ML estimates for materials that may not exist (not calculations).

We ran ML-HSE06 hybrid DFT on HgZnO2 [R-3m] and found that its ε_inf is 5.06.
We ran ML-r2SCAN meta-GGA on monoclinic Ba2LaGaS5 [P2_1] and found that its ε_inf is 5.16.
We ran ML-HSE06 hybrid DFT on Ba2InN2F [Pnma] and found that its ε_inf is 5.26.
We ran ML-r2SCAN meta-GGA on orthorhombic HTbO2 [Pnma] and found that its ε_inf is 3.47.
When Ca9As2S6 [P-31m] is calculated with ML-r2SCAN meta-GGA, the r2SCAN electronic dielectric constant is 5.50.
We ran ML-r2SCAN and r2SCAN+rVV10 on triclinic SrMg2HgAsBr5 [P1] and found that its ε_inf is 3.94.
We ran ML-r2SCAN meta-GGA on monoclinic Y2AlHgAsS4 [P2_1/c] and found that its r2SCAN electronic dielectric constant is 7.82.
When orthorhombic Ac2BeSCl2F4 [Pnna] is calculated with ML-r2SCAN meta-GGA, the ε_inf is 3.34.
When crawfordite (Na3Sr(CO3)(PO4)) is calculated with ML-r2SCAN meta-GGA, the r2SCAN electronic dielectric constant is 2.40.
When trigonal La3Al5HfO14 [P321] is calculated with ML-HSE06 hybrid DFT, the ε_inf is 3.40.
We ran ML-r2SCAN and r2SCAN+rVV10 on rhombohedral CsLuSe2 [R-3m] and found that its ε_inf is 5.18.
We ran ML-r2SCAN meta-GGA on monoclinic Cu2HgSiTe3S [Cm] and found that its r2SCAN electronic dielectric constant is 12.3.
We ran ML-HSE06 hybrid DFT on triclinic Sr3Sc4Te3As6 [P1] and found that its ε_inf is 10.9.
When spinel ZnSc2S4 is calculated with ML-r2SCAN meta-GGA, the r2SCAN electronic dielectric constant is 6.77.
We ran ML-r2SCAN meta-GGA on Li3In(PO4)2 [C2/m] and found that its ε_inf is 2.78.
We ran ML-HSE06 hybrid DFT on triclinic K3CaMg2F9 [P1] and found that its ε_inf is 1.96.